Estimates from a network trained on simulations for materials that may not exist.

ML-r²SCAN gives Ni3Cr deposited on a-Al2O3, with 2 O/nm² at the interface (remark: a learned potential made the glass; this method failed a lab check) an effective work function of 4.74 eV.

ML-r²SCAN predicts that Fe3Sr deposited on a-ZrO2 (remark: a learned potential made the glass; this method failed a lab check) has an effective work function of 3.54 eV.

ML-r²SCAN predicts that W3Fe deposited on a-HfO2 (remark: a learned potential made the glass; this method failed a lab check) has an effective work function of 3.91 eV.

ML-r²SCAN gives crystalline Ni3Zr deposited on a-HfO2 (remark: a learned potential made the glass; this method failed a lab check) an effective work function of 3.92 eV.

ML-r²SCAN gives crystalline Ti3Nb deposited on a-Al2O3, with 4.5 O/nm² at the interface (remark: a learned potential made the glass; this method failed a lab check) an effective work function of 3.78 eV.

ML-r²SCAN predicts that crystalline GaAlC2 on amorphous Al2O3 with 4.5 O/nm² between them (remark: a learned potential made the glass; this method failed a lab check) has an effective work function of 3.99 eV.

ML-r²SCAN gives crystalline Ru3YN4 deposited on a-HfO2, with 7 O/nm² at the interface (remark: a learned potential made the glass; this method failed a lab check) an effective work function of 4.95 eV.

ML-r²SCAN gives Bi3Co deposited on a-HfO2, with 2 O/nm² at the interface (remark: a learned potential made the glass; this method failed a lab check) an effective work function of 4.71 eV.

ML-r²SCAN gives crystalline Pt3MoN4 deposited on a-ZrO2, with 7 O/nm² at the interface (remark: a learned potential made the glass; this method failed a lab check) an effective work function of 5.46 eV.

ML-r²SCAN predicts that Zr3Nb deposited on a-Al2O3 (remark: a learned potential made the glass; this method failed a lab check) has an effective work function of 3.70 eV.

ML-r²SCAN gives IrRh deposited on a-ZrO2 (remark: a learned potential made the glass; this method failed a lab check) an effective work function of 4.81 eV.

ML-r²SCAN gives W3Be on amorphous ZrO2 with 4.5 O/nm² between them (remark: a learned potential made the glass; this method failed a lab check) an effective work function of 4.16 eV.

ML-r²SCAN gives largely disordered CdPt deposited on a-HfSiO4, with 2 O/nm² at the interface (remark: a learned potential made the glass; this method failed a lab check) an effective work function of 5.29 eV.

ML-r²SCAN gives crystalline Ru3Ti deposited on a-HfSiO4 (remark: a learned potential made the glass; this method failed a lab check) an effective work function of 4.54 eV.

ML-r²SCAN predicts that W3Co deposited on a-ZrO2, with 2 O/nm² at the interface (remark: a learned potential made the glass; this method failed a lab check) has an effective work function of 4.18 eV.

ML-r²SCAN gives VW deposited on a-Al2O3 (remark: a learned potential made the glass; this method failed a lab check) an effective work function of 3.94 eV.

ML-r²SCAN predicts that crystalline NbRu on amorphous HfO2 (remark: a learned potential made the glass; this method failed a lab check) has an effective work function of 4.07 eV.

ML-r²SCAN gives Ru3Zr deposited on a-SiO2 (remark: a learned potential made the glass; this method failed a lab check) an effective work function of 4.07 eV.

ML-r²SCAN predicts that crystalline Al3HfC4 deposited on a-HfO2, with 4.5 O/nm² at the interface (remark: a learned potential made the glass; this method failed a lab check) has an effective work function of 3.73 eV.

ML-r²SCAN gives Ir3Ag deposited on a-SiO2 (remark: a learned potential made the glass; this method failed a lab check) an effective work function of 4.17 eV.

ML-r²SCAN predicts that Mo3Au deposited on a-Al2O3 (remark: a learned potential made the glass; this method failed a lab check) has an effective work function of 4.30 eV.

ML-r²SCAN gives crystalline Tl deposited on a-HfSiO4 (remark: a learned potential made the glass; this method failed a lab check) an effective work function of 4.05 eV.

ML-r²SCAN predicts that Al3Os on amorphous ZrO2 (remark: a learned potential made the glass; this method failed a lab check) has an effective work function of 3.66 eV.

ML-r²SCAN predicts that Nb3Ni deposited on a-ZrO2 (remark: a learned potential made the glass; this method failed a lab check) has an effective work function of 3.95 eV.

ML-r²SCAN gives largely disordered Sc deposited on a-Al2O3, with 2 O/nm² at the interface (remark: a learned potential made the glass; this method failed a lab check) an effective work function of 3.31 eV.

ML-r²SCAN predicts that ZrSi on amorphous HfO2 with 7 O/nm² between them (remark: a learned potential made the glass; this method failed a lab check) has an effective work function of 3.78 eV.

ML-r²SCAN predicts that crystalline Zr3WC4 deposited on a-Al2O3, with 4.5 O/nm² at the interface (remark: a learned potential made the glass; this method failed a lab check) has an effective work function of 3.88 eV.

ML-r²SCAN predicts that crystalline Mg3Hf deposited on a-Al2O3, with 7 O/nm² at the interface (remark: a learned potential made the glass; this method failed a lab check) has an effective work function of 3.14 eV.

ML-r²SCAN gives Al3Pb deposited on a-SiO2 (remark: a learned potential made the glass; this method failed a lab check) an effective work function of 3.95 eV.

ML-r²SCAN predicts that crystalline Mo3HfN4 deposited on a-HfSiO4 (remark: a learned potential made the glass; this method failed a lab check) has an effective work function of 3.96 eV.

ML-r²SCAN gives La3Tl deposited on a-HfO2 (remark: a learned potential made the glass; this method failed a lab check) an effective work function of 3.27 eV.

ML-r²SCAN gives crystalline WRu deposited on a-Al2O3 (remark: a learned potential made the glass; this method failed a lab check) an effective work function of 4.51 eV.